{"compound": "amorphous S55Zn26Te13Ge6 oxide", "method": "ML-r2SCAN+rVV10", "remark": "a learned potential made the glass", "formation energy [eV/atom]": -1.69}
{"compound": "amorphous W55Sn24Co16In5 oxide", "method": "ML-r2SCAN+rVV10", "remark": "a learned potential made the glass", "formation energy [eV/atom]": -2.09}
{"compound": "84SnO2–16HfO2 glass (mol%)", "method": "ML-r2SCAN+rVV10", "remark": "a learned potential made the glass", "formation energy [eV/atom]": -2.04}
{"compound": "82.5TeO2–11.6GeO2–3.7Nb2O5–2.1Al2O3 glass (mol%)", "method": "ML-r2SCAN+rVV10", "remark": "a learned potential made the glass", "formation energy [eV/atom]": -1.36}
{"compound": "76GeO2–24SrO glass (mol%)", "method": "ML-r2SCAN+rVV10", "remark": "a learned potential made the glass", "formation energy [eV/atom]": -2.07}
{"compound": "amorphous Si48Ca42B10 oxide", "method": "ML-r2SCAN+rVV10", "remark": "a learned potential made the glass", "formation energy [eV/atom]": -3.13}
{"compound": "Cu58O42 glass", "method": "ML-DFT (r2SCAN)", "remark": "a learned potential made the glass", "formation energy [eV/atom]": -0.66}
{"compound": "81.8Ta2O5–18.2GeO2 glass (mol%)", "method": "ML-r2SCAN+rVV10", "remark": "a learned potential made the glass", "formation energy [eV/atom]": -2.91}
{"compound": "53TiO2–47SiO2 glass (mol%)", "method": "ML-r2SCAN+rVV10", "remark": "a learned potential made the glass", "formation energy [eV/atom]": -3.11}
{"compound": "amorphous Ca34Si48Cu18", "method": "ML-DFT (r2SCAN)", "remark": "a learned potential made the glass", "formation energy [eV/atom]": -0.23}
{"compound": "amorphous Si47B44Ca9 oxide", "method": "ML-r2SCAN+rVV10", "remark": "a learned potential made the glass", "formation energy [eV/atom]": -2.83}
{"compound": "Si0.64K0.36O0.7N0.507 glass", "method": "ML-r2SCAN+rVV10", "remark": "a learned potential made the glass", "formation energy [eV/atom]": -2.00}
{"compound": "Sc0.65Nb0.26B0.09O0.755N0.67 glass", "method": "ML-r2SCAN+rVV10", "remark": "a learned potential made the glass", "formation energy [eV/atom]": -2.56}
{"compound": "glassy Ni36Y37La11Co16", "method": "ML-DFT (r2SCAN)", "remark": "a learned potential made the glass", "formation energy [eV/atom]": -0.12}
{"compound": "81.8Bi2O3–18.2TeO2 glass (mol%)", "method": "ML-r2SCAN+rVV10", "remark": "a learned potential made the glass", "formation energy [eV/atom]": -1.27}
{"compound": "glassy Fe61Ta18Ni21", "method": "ML-DFT (r2SCAN)", "remark": "a learned potential made the glass", "formation energy [eV/atom]": 0.08}